Estimates, from a fitted model

For each compound: ML-estimated bandgap [electronvolts]; ML-estimated Young's modulus [GPa]
Al0.52Yb0.48N, 3.02 270
ErGeNaO4, 5.18 100
Cu3Fe6S11Se10Sr12, 1.15 67
Ag2CdGaSe4, 1.49 41
InRb2ScSe4, 2.35 33
CuNdSrTe3, 1.34 50
tetragonal Eu2MnOS6Si2 (#113), 2.57 60
Sn2SbS1.85Se0.15I3, 1.60 24